Task: estimate the ML-r2SCAN+rVV10 with HSE06 band edges result for MgCl2(0001) (P-3m1) deposited on BiGaO3(001) (Pcca).
Answer: valence band lineup (film measured from the substrate) -1.86 eV

Task: estimate the ML-r2SCAN+rVV10 with HSE06 band edges result for P4/mmm K2PtCl4(111) on Pa-3 CoO2(100).
Answer: valence band lineup (film measured from the substrate) 0.46 eV

Task: estimate the ML-r2SCAN+rVV10 with HSE06 band edges result for P41212 SiO2(101) on Pnnm RuSb2(110).
Answer: valence band lineup (film measured from the substrate) -3.67 eV

Q: What does ML-r2SCAN+rVV10 with HSE06 band edges give for Th2N2Te(103) (I4/mmm) deposited on GaAs(110) (F-43m)?
A: The valence band lineup (film measured from the substrate) is -0.30 eV.